Compound	Symmetry	Theory	Absorption of a small sphere in water (400 to 700 nm) [μm²/μm³]
Zr₄NbSb₂₁C₇	#87	ML-r²SCAN	10.3
ScTa₄B₄	#137	ML-r²SCAN	12.6
V₄N	#141	ML-r²SCAN	10.6
Co₃Bi	#51	ML-r²SCAN	14.2
Sr₂ScPd₃Sb₄	#115	ML-r²SCAN	15.3
Tm6In24Co3Mo2Rh	P2/m	ML-r²SCAN	11.6
Ti₄WCu	#123	ML-r²SCAN	14.4
Zr₂HfTiPt₄	#123	ML-r²SCAN	22.3
ordered Nb₃Al₀.₅In₀.₅	#2	ML-r²SCAN	11.7
Mg3P	C2/m	ML-r²SCAN	15.1
SnBi₃	#166	ML-r2SCAN+rVV10	7.70
MnAu₇	#225	ML-r²SCAN	26.2
Y₆GeAs₂Se₃	#12	ML-r2SCAN+rVV10	12.7
YMgGaGe₂	#156	ML-r²SCAN	9.3
Ta₁₅Bi₂Sb₇Se₉	#29	ML-r²SCAN	12.1
YPt5Cu	P4/mmm	ML-r²SCAN	14.1
Au2AsP2	Cmcm	ML-r²SCAN	12.7
Sc6Fe2Si4Ru4C5	P21/m	ML-r²SCAN	12.9
La₂PbH₂	#139	ML-r²SCAN	17.1
In₂RhCu₂	#15	ML-r²SCAN	17.3
Ti₃TaIn₂	#164	ML-r²SCAN	13.4
Ca₂Pt₃In₆	#189	ML-r²SCAN	22.2
Sr4CoAu3	Pm	ML-r²SCAN	29.2
Y₂Zr	#63	ML-r²SCAN	15.0